| formula | symmetry | system | method | remark | result |
|---|---|---|---|---|---|
| MoBi2O6 | P42/mnm | (110) face | ML-DFT-r2SCAN | - | valence band maximum below the vacuum level 6.16 eV |
| C38H22Br2N2O6Zn | P-1 | H on C's site | ML-DFT-HSE06 | further charges may be stable | (0/1-) thermodynamic transition level above the valence band edge 1.79 eV |
| C12H10N4 | P21/c | (10-2) surface, from the bulk band edges | ML-DFT-HSE06 | - | valence band maximum below the vacuum level 6.00 eV |
| amorphous Si0.72B0.11Al0.1La0.07OxNy (N/(N+O) = 0.36) | - | - | ML-r2SCAN+rVV10 | a learned potential made the glass | Young modulus 116 GPa |
| Y2Na2RaSe7O26 | P21/c | - | ML-r2SCANh | - | estimated band gap 5.37 eV |
| Ga4B39N32 | P-3m1 | - | ML-DFT-PBEsol | - | shear modulus μ 84 GPa |
| NiP3O9 | P-3m1 | - | ML-r2SCAN+U | without LO-TO splitting | highest Γ-point phonon frequency 1237 cm⁻¹ |
| TcSc2S2O11 | P-1 | - | ML-DFT-r2SCAN | - | mean κ_lat at 300 K with no phonon–isotope scattering (r2SCAN phonon BTE) 4.1 W m-1 K-1 |
| Sn2MoTi3 | Cmmm | (131) face | ML-DFT-r2SCAN | - | WF 4.40 eV |
| BaSHBr | P63mc | at a temperature of 300 K | ML-r2SCAN+rVV10 | - | κ_lat without phonon-isotope scattering 1.33 W m-1 K-1 |
| Sc2GeSb2S3O5F12 | Cm | F_{i}, in the growth regime where the defect forms most readily | ML-r2SCAN with HSE06 band edges | further charges may be stable | formation energy ΔE_f with the Fermi level at the center of the bandgap 0.52 eV |
| 1L-SnSe2 supported on Ga(010) | - | - | ML-r2SCAN+rVV10 with HSE06 band edges | this method failed a lab check | E_c − E_F at the interface 0.37 eV |
| 1L-PdS2 supported on Sn(101) | - | - | ML-r2SCAN+rVV10 with HSE06 band edges | this method failed a lab check | E_c − E_F at the interface 0.49 eV |
| junction between PbTi0.75Zr0.25O3 and NaSb0.5Ta0.5O3 (substrate: PbTiO3(001)) | - | - | an ML model of a dielectric-dependent hybrid+SOC | this method failed a lab check | conduction-band offset (NaTa0.5Sb0.5O3 minus PbZr0.25Ti0.75O3) 0.98 eV |
| Y3CeRb4Te8 | R-3m | - | ML-DFT-HSE06 | - | estimated band gap 2.40 eV |
| Er2Y7Cs7Si2O21 | R-3m | - | ML-DFT-r2SCAN | - | bulk elastic modulus 94 GPa |